amorphous Si54Ta27Sc14Al5 oxynitride with 23% N
functional: ML-HSE
remark: a learned potential made the glass
estimated band gap including tail states: 3.87 eV

SrCa2Al4SiRh9 (space group P4/mmm), (113) surface
functional: ML-r²SCAN
specific surface energy: 1.59 J m-2

Zn2GeO4 (space group Pmn21), (011) surface, from the bulk band edges
functional: ML-HSE
ionization potential: 8.34 eV

C7H7IO2 (space group P2_1)
functional: ML-r²SCAN+rVV10
CBM effective mass: 5.1 m₀

AuPtB (space group P2_1/c)
functional: ML-r²SCAN
ω_p: 4.34 eV

InP0.5As0.5–AlP0.4375As0.5625 heterointerface (substrate: In0.125Ga0.875As(001))
functional: ML-HSE06 + spin-orbit coupling
remark: this method failed a lab check
valence band discontinuity ΔE_v (positive if higher in InAs0.5P0.5): 0.65 eV

Ca4Si3Te16IrAu8 (space group P4mm)
functional: ML-r²SCAN+rVV10
G-modulus: 13.1 GPa

ZnHgSiSe4 (space group I-4)
functional: ML-r²SCAN
formation energy from the elements: -0.55 eV atom⁻¹

SrTi3O7 (space group Pnma), (100) surface
functional: ML-r²SCAN
ionization potential: 5.40 eV

Ag2TeO3 (space group P2_1/c), Te vacancy
functional: ML-r²SCAN with HSE06 band edges
remark: further charges may be stable
(1+/0) CTL above the VBM: 0.74 eV

Sr3La2ZnSnH10 (space group P-1)
functional: ML-r²SCAN
CBM effective mass: 0.96 m₀

CdSe0.0625S0.9375–Al0.375In0.625P heterointerface (substrate: GaP0.6875Sb0.3125(001))
functional: ML-HSE06 + spin-orbit coupling
remark: this method failed a lab check
conduction band discontinuity ΔE_c (positive if higher in In0.625Al0.375P): 0.94 eV

amorphous Al0.46Hf0.36La0.18O1.68
functional: ML-r²SCAN+rVV10
remark: a learned potential made the glass
per-atom formation energy: -3.53 eV atom⁻¹

In0.25Ga0.75As0.25Sb0.75–In0.5Al0.5As0.5Sb0.5 heterointerface (substrate: InP(001))
functional: ML-HSE06 + spin-orbit coupling
remark: this method failed a lab check
conduction band discontinuity ΔE_c (positive if higher in In0.5Al0.5As0.5Sb0.5): 0.25 eV

amorphous Bi72Ge20Sn8 oxide
functional: ML-r²SCAN+rVV10
remark: a learned potential made the glass
Young's modulus of elasticity: 50.2 GPa

CdHg2Se2O (space group Cmc2_1)
functional: ML-GW (G₀W₀@HSE06)
estimated bandgap energy: 0.46 eV

amorphous Ta0.36Hf0.22Al0.23Nb0.19O2.16
functional: ML-r²SCAN+rVV10
remark: a learned potential made the glass
Young's modulus of elasticity: 104 GPa

amorphous Mg0.51Al0.37Si0.12O1.305
functional: ML-HSE
remark: a learned potential made the glass
estimated band gap including tail states: 4.86 eV

AgPS (space group Pnma), Se-for-S substitution, at the defect's most favorable μ limit
functional: ML-r²SCAN with HSE06 band edges
remark: further charges may be stable
defect formation energy E^f for a mid-gap Fermi level: 0.08 eV

Sn2ZrSe6 (space group R-3m)
functional: ML-r²SCAN+rVV10
G-modulus: 18.8 GPa

HfCs2O3 (space group Cmcm), (100) surface
functional: ML-r²SCAN+rVV10
ionization potential: 3.40 eV

HgAg2GeTeS3 (space group Cm)
functional: ML-r²SCAN
CBM effective mass: 0.119 m₀

Pd2Se (space group P4/nmm), (001) surface
functional: ML-RPBE
E_ad of N using RPBE: 1.81 eV

PtPdMnZr6 (space group P-62m)
functional: ML-r²SCAN
bulk modulus B: 118 GPa